Please note that all values here are machine-learned estimates of the indicated method's results, not actual calculations or measurements. Some random noise has been added.

With exchange and correlation described by ML-HSE06, the defect-defect binding energy for an interstitial Zr atom as a nearest neighbour of one S atom in place of a host O atom in bixbyite In2O3 (remark: all defects neutral) is -0.4 eV.
For an interstitial Ni atom in the first coordination shell of the Mn interstitial in hexagonal La2O3 (remark: all defects neutral), the ML-HSE06 binding energy is 1.11 eV.
The ML-r2SCAN functional places the segregation energy for an extra B atom between lattice sites at the plane of contact between amorphous Ho2Si2O7 and Si(001) (remark: an idealized interface; a learned potential made the glass) at -4.9 eV.
Property: binding energy (cost of moving the two defects far apart, all species neutral); system: substitutional Ru in the first coordination shell of a single B interstitial in Si; ML-HSE06 value: 2.2 eV.
Our ML-HSE06 estimate of the defect binding energy (pair and separate parts all uncharged, positive means bound) for interstitial H next to one Cu atom in an interstitial position in BN (F-43m) is 2.2 eV.
Result for a substitutional Be atom at the SiGe(001) face beneath a layer of V (remark: an idealized interface), ML-r2SCAN level, segregation energy (minimum dopant energy over interface sites minus its energy within the semiconductor): -1.1 eV.
Density functional theory with ML-r2SCAN puts the interfacial work of separation for the Os(0001)/Ni2Si(210) (Co2Si structure) junction incorporating an amount of B equivalent to 1/3 ML (remark: not checked against measurements) at about 3.3 J/m².
For a single C adatom next to the N-on-Se substitution in monolayer MoSe2, the ML-HSE06 binding energy (drop in energy from two distant neutral defects to one neutral pair) is about 1.9 eV.
